Estimates, from a fitted model

For each compound: ML-estimated unit-cell parameter a [Å]; ML-estimated shear modulus [GPa]; ML-estimated thermal expansion coefficient [10⁻⁶/K]; ML-estimated energy of formation [eV/atom]
F-43m Lu4HoAu = 10.3 26 11.1 -0.38
P-3m1 Bi0.9As0.1Se0.01Te0.43S0.56 = 4.35 18 16.4 -0.26
P-3m1 CuSiSe2 = 4.42 21 11.1 -0.42
F-43m LaBiN = 4.61 22 14.2 -1.03
F-43m GeCoSn = 5.82 63 14.3 -0.12
I4/mmm Lu0.1Sm0.9Mn2Si2 = 3.95 75 13.1 -0.59
Fm-3m K2GeCl6 = 10.1 7.4 38.1 -1.63
P-62m YPtGa = 7.2 36 12.9 -1.08
P4/nmm CeCoNO = 3.70 64 11.1 -1.90
R-3m KScTe2 = 4.27 20 19.3 -1.44
Fd-3m NaOs2O6 = 9.9 72 6.4 -1.23
P6_3/mmc LaH0.92I1.6F0.4 = 4.23 17 21.2 -1.92
R-3m Na4BeP2 = 4.92 14 26.4 -0.50
P-3 KB(SO4)2 = 5.35 17 29.0 -1.90
P6_3mc Ca4KTa3O12 = 6.5 65 10.0 -3.24
P4/mbm TbB2N2 = 5.13 110 8.9 -1.26
Fd-3m Er2Cr2O7 = 9.8 90 8.6 -3.01
P-42c Ti0.1AlCu0.9Br4 = 6.5 7.7 19.8 -1.13
eta-carbide Fe6Mo6C = 10.2 110 8.3 -0.04
Fm-3m Rb2SeBr6 = 10.6 7.8 40.6 -1.03
P4/nmm LaAuBi2 = 4.68 23 16.3 -0.71
I-42m NiPb3 = 7.6 17 20.9 0.01
I4/mmm La(InRu)2 = 5.05 36 11.4 -0.30
I4mm ErPdSi0.12Ge2.88 = 5.65 42 13.6 -0.64